Surrogate-model predictions

With ML-estimated HSE06, we obtain for zinc at a carbon site beside a B_Si substitution in 4H-SiC (space group P63mc) a binding energy of the complex formed via B_Si(-1) + Zn_C(+1) → B_Si–Zn_C(0) of 2.06 eV. Calculations on a nearest-neighbor pair of S substituting for O and a Re atom occupying a Ga site in beta-Ga2O3 with ML-estimated HSE06 yield a binding energy (positive if they attract) (Re_Ga(+3) + S_O(0) → Re_Ga–S_O(+3)) of -0.27 eV. Calculations on Ta substituting Si and migrating via a Si vacancy in TiSi2 (space group Fddd) (C54) with ML-estimated r2SCAN yield a diffusion barrier of 1.64 eV. With ML-estimated HSE06, we obtain for the nearest-neighbour pair of the N interstitial and O substituting for Si in diamond cubic Si (space group Fd-3m) a binding energy (positive if they attract) (Fermi level at the valence band's top) of 1.72 eV. With estimated HSE06, we obtain for the 1NN complex of the C_N substitutional defect with Y on the Ga sublattice in wurtzite GaN (remark: shallow levels aren't counted) an energy of the +3/0 transition above the valence band top of 0.31 eV. Calculations on a defect pair of a substitutional vanadium dopant and a substitutional O dopant in diamond (C) with ML-predicted HSE06 hybrid DFT yield a binding energy for (O_{C}-vanadium_{C})^•• formed from O_{C}^• + vanadium_{C}^• (positive means attraction) of 1.98 eV. With estimated HSE06, we obtain for Ag on Ga's site next to Al on Ga's site in crystalline InGaZnO4, with Ga and Zn ordered in rows (remark: shallow levels aren't counted) a transition level above valence band (+1/0) of 0.49 eV. Calculations on the interstitial Al atom with charge +1 in ZrO2 (space group P21/c) (monoclinic) with ML-estimated r2SCAN yield a long-range migration barrier of 2.43 eV.